Neural-network predictions:

ML-r2SCAN+rVV10 with HSE06 band edges gives hexagonal AlN(112̄0)/B1 KI(110) a VBO (AlN relative to KI) of -0.13 eV.
ML-r2SCAN+rVV10 with HSE06 band edges predicts that P4/nmm NdSF(001) on F-43m GaP(100) (remark: 4f levels left out) has a VBO (NdSF relative to GaP) of -1.88 eV.